All values below are estimates from a machine-learned model of what the named method would give, not calculations or measurements. Some random noise has been added.

Our ML-predicted r2SCAN+rVV10 estimate of the relaxed work of adhesion for the RuAl(110)-on-ZrO2(111) (baddeleyite structure) interface carrying 2.0e14 atoms/cm² of S (remark: this method failed a lab check: a work of adhesion's change between two substrates) is about 1.2 J/m².
Result for Zr-ended orthorhombic perovskite-type CaZrO3(010) covered first with O at an areal density of 13.5 nm^-2 and then with Ru(0001) (remark: not checked against measurements), ML-predicted r2SCAN level, relaxed separation work (lower of the values for leaving the impurity on the film or on the substrate): 0.28 J/m2.
If you need the work of separation (relaxed, with the impurity staying on whichever surface gives the lower energy) for In2O3(110) (bixbyite structure) covered first with Mg at a coverage of 0.89 ML and then with Au(001) (remark: this method failed a lab check: a work of adhesion's change between two substrates), ML-predicted r2SCAN+rVV10 gives about 2.3 J/m².
If you need the interfacial work of separation for Au(001) on NiGe(011) (MnP structure) with 5.6 N atoms per square nanometre where the two meet (remark: not checked against measurements), ML-predicted r2SCAN gives 1.3 J/m2.
In the ML-predicted r2SCAN+rVV10 description of TiN(001) bonded to MoSi2(001) (molybdenum disilicide structure) with 9.8 atoms of O per square nanometre in between (remark: this method has passed no lab check, and failed one on pairs that react), the relaxed film-substrate work of separation is 3.08 J/m².
Method: ML-predicted r2SCAN; property: relaxed work of adhesion; structure: the Ru(0001)/zircon-type YVO4(100) interface after the addition of 11.2 atoms/nm² of Si (remark: not checked against measurements); value: 1.1 J/m2.
